crystal, symmetry, method, C_abs/V of a small sphere in water (700–1350 nm) [μm²/μm³]
Ca6 La1 Zn2, C2/m, ML-DFT-r2SCAN, 5.98
Hf1 Rh1 Zr1, I4mm, ML-DFT-r2SCAN, 4.71